Predictions of a model fitted to DFT (not calculations):

ML-r2SCAN+rVV10 run on 1L-ZrSe2 contacted by NbC (100) finished: unrelaxed work of separation W_sep = 0.95 J/m2